Estimates for ideal, clean interfaces

P4/mmm NbRu(101) on I4/m Nb5Te4(100) / ML-r2SCAN+rVV10 / ideal work of separation 1.5 J/m^2
Rh(111) on top of VSi2(11−21) (C40 structure) / ML-r2SCAN+rVV10 (remark: this method has passed no lab check, and failed one on pairs that react) / ideal work of separation 5.1 J/m^2
HfRu(110) (Pm-3m)/Ag2F(01-11) (P-3m1) stack / ML-r2SCAN+rVV10 / ideal work of separation 2.7 J/m^2
HfGe2(010) (Cmcm)/LaZn(100) (Pm-3m) stack / ML-r2SCAN+rVV10 / ideal work of separation 3.1 J/m^2
V5Si3(100) (I4/mcm)/Ta(110) (Im-3m) stack / ML-r2SCAN+rVV10 / ideal work of separation 4.6 J/m^2
Pm-3m VIr3(111) on Cmcm ScGe2(010) / ML-r2SCAN+rVV10 / ideal work of separation 3.9 J/m^2
Pd7Se4(100) (P2_12_12)/PdCu3(100) (Pm-3m) stack / ML-r2SCAN+rVV10 / ideal work of separation 2.8 J/m^2
P-6m2 WN(10-12) on Pm-3m ThTe(110) / ML-r2SCAN+rVV10 / ideal work of separation 2.9 J/m^2